Rough figures, taken from calculations and perturbed at random

Compound, System, Method, Result
Al2O3, "0 state of Si_int, corundum", approximate HSE06, migration barrier (within the (0 0 1) plane) 2.08 eV
silicon, nearest-neighbour pair of a single Au atom replacing Si and H at an interstitial site, approximate HSE06, ε(+1/0) above the valence band maximum 0 eV